Ti3SiC2/Si(111) interface, with interfacial H by ML-r2SCAN → interface energy per unit area 0.30 J m-2
LaBi3Se6 in P21/m, substitutional Fe impurity at the La site (Fe_La) by ML-r²SCAN+rVV10 with HSE06 band edges (remark: further charges may be stable) → acceptor ionization energy (−/0) 0.42 eV